Neural-network predictions for possibly hypothetical materials (not calculations).

ML-DFT (r2SCAN) run on Sr₃CaO₄ in Pm-3m finished: mean phonon frequency = 228 cm-1
ML-hybrid DFT (HSE06) run on CuAl₂PS₂(1 1 2) surface in I-4m2, from the bulk band edges finished: electron affinity = 3.61 eV